At the ML-r2SCAN level, Ba7SrGdNbO14 (space group P-1, #2) shows a hole mass of 4.3 m_e.
According to ML-r2SCAN, Sr6HfS8 (space group Fm-3) has a hole mass of 2.02 m_e.
At the ML-r2SCAN+rVV10 level, HgZnS2 (space group Pmc21) shows a hole mass of 0.80 m_e.
At the ML-r2SCAN+rVV10 level, Rb4OSe (space group P4/mmm, #123) shows a hole mass of 3.9 m_e.